| Formula | Functional | Remark | Φ_Bn [eV] |
|---|---|---|---|
| Zr5Pb3 contact to ZnTe(001) | ML-r²SCAN with HSE06 band edges | this method failed a lab check | 1.02 |